The numbers that follow are not calculations or measurements: all are machine-learned estimates of what the specified method would give. Some random noise has been added.

For an extra vanadium atom between lattice sites as a nearest neighbour of one Zn atom in an interstitial position in silicon, we find the ML-predicted HSE06 pair binding strength (energy by which the neutral pair lies below its separate neutral constituents) to be 1.28 eV.
[ML-predicted HSE06] The complex binding energy (sum of the two neutral formation energies minus that of the neutral pair) for a defect pair in silicon with Na on the Si sublattice next to Au at an interstitial site is 3.3 eV.
The value we adopt for the ML-predicted HSE06 interstitial binding energy (relative to the existing neutral cluster and a distant neutral interstitial, positive if bound) of an interstitial Co atom trapped by a complex of one vacancy and three As on adjoining lattice sites in Ge is 3.1 eV.
Next is F at an interstitial site attached to a single GeV defect in Si (Fd-3m), where ML-predicted HSE06 puts the interstitial binding energy (relative to the existing neutral cluster and a distant neutral interstitial, positive if bound) at 2.82 eV.
With exchange and correlation described by ML-predicted HSE06, the neutral-state binding energy for the 1NN complex of one Au atom in an interstitial position with an extra O atom between lattice sites in SiGe, ordered as zinc blende (the real alloy is random) is 0.94 eV.
The short answer is that the ML-predicted HSE06 pair binding energy (neutral charge states, negative if unbound) for a single Mo interstitial with a single Au interstitial as its nearest neighbour in germanium is about 1.3 eV.
As for a cluster of two Be and one Mg substituted next to a vacancy in Ge, the total binding energy (neutral cluster relative to all its separate neutral parts, positive if bound) with ML-predicted HSE06 comes out at 2.9 eV.
This section concerns an interstitial Co atom trapped by a vacancy whose nearest neighbours include three Si in germanium (remark: all defects neutral), whose interstitial-to-cluster binding energy in ML-predicted HSE06 is 4.5 eV.
